Estimates for ideal, clean interfaces

1. oP10-CrB4(001) with a 413 MAX phase AlTi4N3(0001) overlayer: ML-predicted r²SCAN+rVV10 work of separation 5.03 J/m²
2. Sn(100) deposited on orthorhombic perovskite-structured NaTaO3(001): ML-predicted r²SCAN+rVV10 (remark: this method failed a lab check: a work of adhesion's change between two substrates) work of separation 0.49 J/m²
3. tetragonal PdHg(101) with a tetragonal NbP(103) overlayer: ML-predicted r²SCAN+rVV10 work of separation 1.9 J/m²
4. cubic HoTl(110) with a γ′-Cu3Al(100) overlayer: ML-predicted r²SCAN+rVV10 work of separation 2.41 J/m²
5. cubic CoGa(110) with a B2 TiRe(100) overlayer: ML-predicted r²SCAN+rVV10 work of separation 4.33 J/m²
6. tetragonal Ni3P(101) with a hexagonal WC(11-20) overlayer: ML-predicted r²SCAN+rVV10 work of separation 4.35 J/m²
7. Pm-3m NdZn(100) on Fm-3m Au(100): ML-predicted r²SCAN+rVV10 work of separation 3.21 J/m²
8. monoclinic Ni3Sn4(100) with a TaN(10-10) (P-62m) overlayer: ML-predicted r²SCAN+rVV10 work of separation 3.71 J/m²
9. tetragonal SnO2(101) with a palmierite-type Ba3V2O8(0001) overlayer: ML-predicted r²SCAN+rVV10 work of separation 0.61 J/m²
10. F-43m NiMnSb(111) on P4/nmm InBi(102): ML-predicted r²SCAN+rVV10 work of separation 1.66 J/m²
11. trigonal GeO2(10-11) with a rutile RuO2(100) overlayer: ML-predicted r²SCAN+rVV10 (remark: this method failed a lab check: work of separation) work of separation 1.62 J/m²
12. tetragonal Mo5Ge3(100) with a fcc Pt(100) overlayer: ML-predicted r²SCAN+rVV10 work of separation 3.78 J/m²
13. hexagonal Ti2AlC(0001) with a tetragonal CoSn2(100) overlayer: ML-predicted r²SCAN+rVV10 work of separation 3.08 J/m²
14. scheelite-type SrZnF4(001) with a tetragonal Hf3Te2(001) overlayer: ML-predicted r²SCAN+rVV10 (remark: this method failed a lab check: work of separation) work of separation 0.44 J/m²
15. P63/mmc MnSb(10-10) on Im-3m Nb(110): ML-predicted r²SCAN+rVV10 work of separation 2.75 J/m²
16. Pm-3m PbTiO3(100) on P-3m1 CaMg2Bi2(0001): ML-predicted r²SCAN+rVV10 work of separation 1.34 J/m²
17. hexagonal Zn(0001) with a hexagonal Ni3N(0001) overlayer: ML-predicted r²SCAN+rVV10 work of separation 3.56 J/m²
18. CsCl-type HoHg(100) with a rhombohedral Zr3O(10-11) overlayer: ML-predicted r²SCAN+rVV10 work of separation 2.88 J/m²
19. orthorhombic MgGeN2(100) with a tetragonal Sr4P2O(110) overlayer: ML-predicted r²SCAN+rVV10 work of separation 0.93 J/m²
20. wurtzite-derived Zn2PN3(100) with a hexagonal NdGa2(0001) overlayer: ML-predicted r²SCAN+rVV10 (remark: this method failed a lab check: work of separation) work of separation 2.18 J/m²
21. I4/mcm CuAl2(101) on Pnma TcP3(100): ML-predicted r²SCAN+rVV10 (remark: this method failed a lab check: work of separation) work of separation 2.02 J/m²
22. P-3m1 BaMg2As2(0001) on Pnma Sb2S3(100): ML-predicted r²SCAN+rVV10 work of separation 0.43 J/m²
23. orthorhombic Bi2TeO6(010) with a body-centered tetragonal In(001) overlayer: ML-predicted r²SCAN+rVV10 (remark: this method failed a lab check: work of separation) work of separation 1.5 J/m²
24. monoclinic Nb2Se(100) with a cubic AcH2(110) overlayer: ML-predicted r²SCAN+rVV10 work of separation 1.27 J/m²
25. orthorhombic CrSBr(001) with an α-Al(111) overlayer: ML-predicted r²SCAN+rVV10 (remark: this method failed a lab check: work of separation) work of separation 0.24 J/m²
26. orthorhombic SrCaSi(101) with an orthorhombic BaZnOS(010) overlayer: ML-predicted r²SCAN+rVV10 work of separation 0.65 J/m²
27. tetragonal Sr4As2O(001) with a NaCl-type LuN(100) overlayer: ML-predicted r²SCAN+rVV10 work of separation 0.61 J/m²
28. hexagonal Pd2Si(0001) with a bcc Nb(110) overlayer: ML-predicted r²SCAN+rVV10 work of separation 3.88 J/m²
29. L12 NbRh3(100) with an orthorhombic LaRh(010) overlayer: ML-predicted r²SCAN+rVV10 work of separation 2.93 J/m²
30. P63/mmc Ti2AlN(0001) on Pm-3m LuPd(110): ML-predicted r²SCAN+rVV10 work of separation 3.33 J/m²
31. Au(111) on MoO2(−101) (tugarinovite structure): ML-predicted r²SCAN+rVV10 (remark: this method has passed no lab check, and failed one on pairs that react) work of separation 0.58 J/m²
32. P4/nmm NaMgAs(001) on I4/mmm BaO2(001): ML-predicted r²SCAN+rVV10 work of separation 0.45 J/m²